## niobium carbide (100) contact to 1L-MoSi<sub>2</sub>N<sub>4</sub>
ML-r²SCAN+rVV10 with HSE06 band edges results
remark: this method failed a lab check
electron barrier: 0.05 eV

## tantalum disulfide contact to 1L-ZrNCl
ML-r²SCAN+rVV10 with HSE06 band edges results
remark: this method failed a lab check
electron barrier: 1.51 eV

## chromium(110) contact to 1L-BiOBr
ML-r²SCAN+rVV10 with HSE06 band edges results
remark: this method failed a lab check
electron barrier: -0.58 eV

## PdBi<sub>2</sub> contact to 1L-ZrS<sub>3</sub>
ML-r²SCAN+rVV10 with HSE06 band edges results
remark: this method failed a lab check
electron barrier: 0.06 eV

## monolayer MoS2 on TiS2
ML-r²SCAN+rVV10 with HSE06 band edges results
remark: this method failed a lab check
electron barrier: 1.61 eV

## aluminum(111) contact to 1L-SnS<sub>2</sub>
ML-r²SCAN+rVV10 with HSE06 band edges results
remark: this method failed a lab check
electron barrier: 0.88 eV

## ruthenium dioxide (110) contact to 1L-MoSi<sub>2</sub>N<sub>4</sub>
ML-r²SCAN+rVV10 with HSE06 band edges results
remark: this method failed a lab check
electron barrier: 1.49 eV

## monolayer MoTe2 on Pt(100)
ML-r²SCAN+rVV10 with HSE06 band edges results
remark: this method failed a lab check
electron barrier: 0.82 eV

## cadmium(0001) contact to 1L-phosphorene
ML-r²SCAN+rVV10 with HSE06 band edges results
remark: this method failed a lab check
electron barrier: 0.28 eV

## lead(100) contact to 1L-GeS
ML-r²SCAN+rVV10 with HSE06 band edges results
remark: this method failed a lab check
electron barrier: 0.88 eV

## Nb<sub>2</sub>CS<sub>2</sub> contact to 1L-MoTe<sub>2</sub>
ML-r²SCAN+rVV10 with HSE06 band edges results
remark: this method failed a lab check
electron barrier: 1.39 eV

## Td-WTe<sub>2</sub> contact to 1L-MoSSe (Se side down)
ML-r²SCAN+rVV10 with HSE06 band edges results
remark: this method failed a lab check
electron barrier: 0.97 eV